According to ML-r2SCAN+rVV10 and r2SCAN, BaSr7Ca4Te12 in Imm2 has an integrated molar absorption coefficient of the strongest IR band of 814 km/mol. At the ML-r2SCAN meta-GGA level, BaLi2TiSnF14 in Imma shows an integrated molar absorption coefficient of the strongest IR band of 898 km/mol. According to ML-r2SCAN meta-GGA, the samarium gallium oxide SmGaO3 in P-1 has an integrated molar absorption coefficient of the strongest IR band of 450 km/mol. According to ML-r2SCAN+rVV10 and r2SCAN, Al4TeAs4Se in C2/m has an integrated molar absorption coefficient of the strongest IR band of 682 km/mol. At the ML-PBEsol+U level, CaMg3O8 in C2/m shows an integrated molar absorption coefficient of the strongest IR band of 906 km/mol. According to ML-r2SCAN+U and HSE06, intermetallic Bi3FeBa7 in Pm has an integrated molar absorption coefficient of the strongest IR band of 342 km/mol. At the ML-r2SCAN meta-GGA level, the gallium molybdenum oxide Ga2MoO6 in Cm shows an integrated molar absorption coefficient of the strongest IR band of 1353 km/mol. According to ML-r2SCAN meta-GGA, SrCaPdO3 in P21 has an integrated molar absorption coefficient of the strongest IR band of 737 km/mol.